Li3Ti4NbO12 (space group R3)
functional: ML-r²SCAN
bulk modulus K: 151 GPa

tetragonal MgBeSn2P4 (space group No. 82)
functional: ML-r²SCAN+rVV10
remark: without LO-TO splitting
highest optical phonon frequency at Γ: 502 cm^-1

monoclinic C8H6Cl3BO (space group No. 7)
functional: ML-r²SCAN+rVV10
bulk modulus K: 10.9 GPa

Ni-P-Nb-Al amorphous alloy (12 at.% P, 7 at.% Nb and 7 at.% Al, balance Ni)
functional: ML-r²SCAN
remark: a learned potential made the glass
mass density: 8.11 g/cc

triclinic RaMoO4·H2O (space group No. 2)
functional: ML-r²SCAN
ε(0): 8.7

triclinic C4H8BF4N5 (space group No. 1)
functional: ML-r²SCAN
ion-clamped dielectric constant (r²SCAN): 2.32

trigonal Mg6Ga2O9 (space group No. 162)
functional: ML-G0W0 with spin-orbit coupling
predicted bandgap energy: 6.64 eV

monoclinic C2H4AgN3Se2 (space group No. 14)
functional: ML-r²SCAN+rVV10
hole eff. mass: 2.41 m_0

triclinic AlVO3 (space group No. 1), neutral oxygen-site vacancy, oxygen chemical potential at its upper limit
functional: ML-r²SCAN
formation energy: 6.12 eV

(0001)-oriented trigonal MnNiSnTeO8 surface (space group No. 163), from the bulk band edges
functional: ML-r²SCAN+U
VBM depth below vacuum: 7.54 eV

hexagonal LaPd2Ta (space group No. 194)
functional: ML-r²SCAN
G-modulus: 34.9 GPa

tetragonal KCa2O(AsO4) (space group No. 140), (112) facet
functional: ML-r²SCAN
VBM depth below vacuum: 3.60 eV

BaMgBi2O5 (space group C2), at 300 K
functional: ML-r²SCAN
monoisotopic lattice thermal conductivity: 1.55 W m⁻¹ K⁻¹

(100)-oriented cubic Ba3MgSi2O8 surface (space group No. 203), from the bulk band edges
functional: ML-r²SCAN
VBM depth below vacuum: 5.70 eV

Sr0.5Pb0.5HfO3/K0.5Na0.5SbO3 on KNbO3(001)
functional: an ML model of a dielectric-dependent hybrid + spin-orbit coupling
remark: this method failed a lab check
VBM of Sr0.5Pb0.5HfO3 relative to K0.5Na0.5SbO3: 1.29 eV

film of Pt5Ga3 on InGaAs2 (110)
functional: ML-r²SCAN with HSE06 band edges
remark: this method failed a lab check
barrier height Φ_Bn: -0.02 eV

strontium in copper at 400 K
functional: ML-r²SCAN
ΔG_seg (bulk → GB): -2.00 eV

Ti3Ir on GaN(0001)
functional: ML-r²SCAN with HSE06 band edges
remark: this method failed a lab check
barrier height Φ_Bn: 0.48 eV

rhombohedral NiBr2 (0001) grown on orthorhombic SrTiO3 (100)
functional: ML-r²SCAN+rVV10
remark: this method failed a lab check
work per unit area to separate the interface into two free surfaces: 0.36 J m-2

fcc Rh (100)/cubic Ag2O (100) contact
functional: ML-r²SCAN+rVV10 with HSE06 band edges
remark: this method failed a lab check
barrier height Φ_Bn: 0.08 eV

orthorhombic Ir2Co3NiAlSi (space group No. 31)
functional: ML-r²SCAN
G-modulus: 93 GPa

monoclinic GaCrS3 (space group No. 15), sulfur-site vacancy
functional: ML-r²SCAN+rVV10 with HSE06 band edges
remark: further charges may be stable
(+/0) level relative to the valence band maximum: 1.05 eV

rhombohedral Ni2FeNbO6 (space group No. 146)
functional: ML-r²SCAN+U
ΔH_f: -1.97 eV atom⁻¹

CsReO4 (space group I41/a), temperature: 300
functional: ML-r²SCAN
κ_L (avg., isotopically pure, 300 K, r2SCAN-BTE): 0.64 W m⁻¹ K⁻¹